Estimates for ideal, clean interfaces

Task: estimate the ML-r²SCAN+rVV10 result for tetragonal ZnGa2Te4(100) on top of orthorhombic KAuO2(010).
Answer: work of separation 0.3 J/m²

Q: What does ML-r²SCAN+rVV10 give for fcc Pd(111) on top of zircon-type CaCrO4(100) (remark: this method failed a lab check: work of separation)?
A: The work of separation is 0.9 J/m².

Task: estimate the ML-r²SCAN+rVV10 result for monoclinic Cu2SiSe3(010) on top of orthorhombic NdGaO3(001).
Answer: work of separation 1.4 J/m²

Q: What does ML-r²SCAN+rVV10 give for orthorhombic W2C(101) on top of hexagonal Hf2S(0001)?
A: The work of separation is 5.4 J/m².

Task: estimate the ML-r²SCAN+rVV10 result for orthorhombic Zr2Se(100) on top of tetragonal HfO2(100) (remark: this method failed a lab check: work of separation).
Answer: work of separation 1.4 J/m²

Task: estimate the ML-r²SCAN+rVV10 result for Fm-3m LaSe(100) on Fm-3m PbSe(100) (remark: this method failed a lab check: work of separation).
Answer: work of separation 1.1 J/m²

Task: estimate the ML-r²SCAN+rVV10 result for Pm-3m Pd3Sn(100) on C2/m Ni3Sn4(001).
Answer: work of separation 3.6 J/m²

Q: What does ML-r²SCAN+rVV10 give for tetragonal SnF4(001) on top of defect chalcopyrite ZnAl2Te4(100)?
A: The work of separation is 0.7 J/m².

Task: estimate the ML-r²SCAN+rVV10 result for D022 NbGa3(101) on top of cubic Sc3InN(110).
Answer: work of separation 2.7 J/m²

Task: estimate the ML-r²SCAN+rVV10 result for Fm-3m Al(100) on Pa-3 MgTe2(100) (remark: this method failed a lab check: work of separation).
Answer: work of separation 0.6 J/m²

Task: estimate the ML-r²SCAN+rVV10 result for P63/mmc Zn(0001) on I41/amd WB(001).
Answer: work of separation 2.4 J/m²

Task: estimate the ML-r²SCAN+rVV10 result for L10 MnPt(110) on top of hexagonal K3Sb(10-10) (remark: this method failed a lab check: work of separation).
Answer: work of separation 1.1 J/m²